Estimates, from a fitted model

# ML-estimated low-frequency dielectric constant; ML-estimated mean atomic volume [Å³]; ML-estimated thermal conductivity [W/m·K]
Sr$_{4}$NdB$_{3}$O$_{10}$, 11.0, 13.95, 1.42
Fe$_{0.22}$GeMg$_{1.8}$O$_{3.92}$S$_{0.08}$, 7.9, 11.50, 4.02
Rh2LuCoO6, 13.2, 10.83, 4.12
La$_{2}$CaGeO$_{6}$, 21.1, 13.33, 3.22
As$_{2}$Ca$_{3}$O$_{14}$Pb$_{3}$Se, 16.3, 15.05, 1.08
ScTaZn$_{2}$O$_{6}$, 23.6, 11.25, 3.51
RbCd(BiO$_{2}$)$_{3}$, 19.9, 18.13, 0.94
CoTeWO6, 14.3, 12.95, 1.98
CsTiInO$_{4}$, 10.5, 18.04, 1.82
Sr5Ta1.84Nb2.16O15, 35.8, 13.43, 1.46
LaCuAgW$_{2}$O$_{7}$, 17.9, 13.20, 1.40
gold nitride AuN3, 5.6, 15.34, 4.59
Cd$_{3}$SbAs, 27.9, 26.7, 1.12
BiPSe$_{0.01}$O$_{3.99}$, 24.0, 13.45, 2.14
P$_{0.9}$As$_{0.1}$, 12.7, 19.95, 9.0
VCuO$_{2}$, 12.5, 10.87, 5.0